Machine-learning estimates for real and hypothetical materials (not first-principles results).

We ran ML-r2SCAN on hexagonal Nb₂CoZn₃ (space group P6₃/mmc, #194) and found that its rigidity modulus is 84 GPa.